These calculated values have been blurred a little, so none is exact.

For Pb_Ge at the GaAs/Ge(110) heterointerface (1.46×10¹⁴ per cm²), approximate r²SCAN gives the ΔE vs. main interface site (Ge site, atomic layer 1 of Ge) as about -0.01 eV.
Entry for F_i at the In0.25Ga0.75As/GaAs(001) heterointerface (1.56×10¹⁴ per cm²): approximate r²SCAN interstitial energy in the In0.25Ga0.75As interior with respect to the main interface site = -0.04 eV.
In the case of substitutional In on Ge or Si sites at the Ge/Si(001) interface (1.69×10¹⁴ per cm²), the ΔE vs. main interface site (Si site, atomic layer 1 of Si) from approximate r²SCAN is 0.23 eV.
For a system consisting of Te in place of As at the interface of In0.5Al0.5As on In0.5Ga0.5As(001) (1.44×10¹⁴ per cm²), the approximate HSE06 relative energy (As site in bulk-like In0.5Al0.5As vs. main interface site) is 0.23 eV.
We report the approximate HSE06 relative energy E_rel on an interior Si lattice site (main interface site taken as zero) for In_Ge or In_Si at the Si0.75Ge0.25/Si(110) interface (1.19×10¹⁴ per cm²) (remark: the alloy is an ordered stand-in) as 0.15 eV.
The short answer is that the approximate r²SCAN relative energy E_rel on an interior Ge lattice site (main interface site taken as zero) for the Si0.5Ge0.5/Ge(001) heterojunction with an interfacial Ge or Si atom replaced by Sn (1.55×10¹⁴ per cm²) (remark: the alloy is an ordered stand-in) is 0.06 eV.
When Sn in place of Ge or Si at the interface of Ge on Si(111) (1.95×10¹⁴ per cm²) is treated with approximate r²SCAN, the relative energy E_rel on an interior Ge lattice site (main interface site taken as zero) is about 0.12 eV.
